ML-r²SCAN with HSE06's shift gives amorphous Ti72Ba11La9Ga8 oxide (remark: a learned potential made the glass; this method failed a lab check) a predicted Tauc gap of 4.2 eV.
ML-r²SCAN+U predicts that CuCoF4 (space group Cmmm) (remark: without LO-TO splitting) has a top optical phonon of 515 cm⁻¹.